{"formula": "HfO2/largely disordered LuTi interface, with 4.5 interfacial O atoms per nm²", "xc": "ML-r2SCAN meta-GGA", "remark": "a learned potential made the glass; this method failed a lab check", "effective work function [eV]": 3.38}
{"formula": "ZrO2/crystalline Cu3Pd interface, with 4.5 interfacial O atoms per nm²", "xc": "ML-r2SCAN meta-GGA", "remark": "a learned potential made the glass; this method failed a lab check", "effective work function [eV]": 5.68}